{"compound": "(311)-oriented YInRu2 surface", "space_group": "Fm-3m", "method": "ML-DFT-r2SCAN", "surface energy [J m-2]": 1.4}
{"compound": "amorphous Hf83Si10Nb7", "method": "ML-DFT-r2SCAN", "remark": "a learned potential made the glass", "formation energy per atom (E_form) [eV/atom]": 0.0}